Estimated by a model fitted to DFT

At the ML-DFT-HSE06 level, V_Hf–Br_O in m-HfO2 shows an E_bind ((Br_O–V_Hf)^1+ formed from Br_O^1+ + V_Hf^0, energy released on pairing) of 3.37 eV.

According to surrogate DFT-HSE06, Ga_Al–Ba_Al in theta-Al2O3 (space group C2/m, #12) has an E_bind ((Ba_Al–Ga_Al)^1- formed from Ba_Al^1- + Ga_Al^0, energy released on pairing) of 0.02 eV.

At the estimated DFT-HSE06 level, Se_N–Al_Ga in wurtzite GaN shows an E_bind ((Al_Ga–Se_N)^1+ formed from Al_Ga^0 + Se_N^1+, energy released on pairing) of -0.09 eV.

According to ML-DFT-HSE06, F_i–Si_W in 2H-WSe2 has an E_bind ((Si_W–F_i)^1- formed from Si_W^0 + F_i^1-, energy released on pairing) of 0.34 eV.

At the ML-DFT-r2SCAN level, migration of the zirconium interstitial in SiC (space group F-43m, #216) (3C, charge state +1) shows a migration barrier of 1.93 eV.

According to ML-DFT-HSE06, P_Ge–F_Ge in diamond-cubic Ge (space group Fd-3m, #227) (remark: shallow levels aren't counted) has a charge-state transition level (1−/2−) referenced to the VBM of 0.72 eV.

At the surrogate DFT-HSE06 level, Te_Si–Ag_Si in diamond cubic Si (space group Fd-3m, #227) shows an E_bind ((Ag_Si–Te_Si)^1- formed from Ag_Si^1- + Te_Si^0, energy released on pairing) of 2.16 eV.

At the ML-estimated DFT-r2SCAN level, migration of the manganese interstitial in InP (space group F-43m, #216) (zinc-blende, charge state +1) shows a migration barrier of 0.71 eV.